Surrogate-model predictions

compound & theory & remark & interfacial work of separation [J/m^2] \\
\hline
Pm-3m TbMg(100) on P4/nmm WO3(001) & ML-r2SCAN+rVV10 & this method failed a lab check: work of separation & 4.43 \\
Ca(111) deposited on rutile-type GeO$_{2}$(110) & ML-r2SCAN+rVV10 & this method failed a lab check: a work of adhesion's change between two substrates & 2.68 \\
film of trigonal IrGe$_{4}$(10$\bar{1}$0) on rhombohedral LaCuO$_{2}$(01$\bar{1}$2) & ML-r2SCAN+rVV10 & this method failed a lab check: work of separation & 1.1 \\
film of fluorite-type DyH$_{2}$(110) on MAX-phase Ti$_{2}$GaN(0001) & ML-r2SCAN+rVV10 & - & 2.23 \\
film of orthorhombic P(010) on tetragonal CdZnTe$_{2}$(100) [zincblende (110)] & ML-r2SCAN+rVV10 & - & 0.26 \\
Fm-3m LaS(100) on P63/mcm Sc5Si3(0001) & ML-r2SCAN+rVV10 & - & 1.48 \\
film of rhombohedral Sb(0001) on rhombohedral ZnGeO$_{3}$(0001) & ML-r2SCAN+rVV10 & this method failed a lab check: work of separation & 0.45 \\
film of bcc V(100) on tetragonal RbN$_{3}$(100) & ML-r2SCAN+rVV10 & this method failed a lab check: work of separation & 1.01 \\
P-62m TaN(10-10) on Pm-3m NdB6(111) & ML-r2SCAN+rVV10 & - & 3.34 \\
Im-3m K(110) on F-43m ZnS(110) & ML-r2SCAN+rVV10 & this method failed a lab check: work of separation & 0.51 \\
P63/mmc NbSe2(0001) on Fm-3m Rh(100) & ML-r2SCAN+rVV10 & - & 2.19 \\
film of hexagonal Cd(10$\bar{1}$1) on β-W(111) & ML-r2SCAN+rVV10 & - & 3.18 \\